Estimates for ideal, clean interfaces

{"formula": "R-3c GaF3(10-14) on Fm-3m Rb2TeCl6(100)", "xc": "surrogate r2SCAN+rVV10", "interfacial work of separation [J m-2]": 0.39}
{"formula": "I4/mmm Pt2Si (100) with a Pm-3m HfRu (110) overlayer", "xc": "surrogate r2SCAN+rVV10", "interfacial work of separation [J m-2]": 4.13}